Properties predicted by machine learning for known or invented materials (not calculations):

t-HfO2(001) grown on Sc2O3(100), coincidence cell 2 was studied in ML-r2SCAN+rVV10 (remark: this method failed a lab check), where its work of separation equals 1.88 J/m².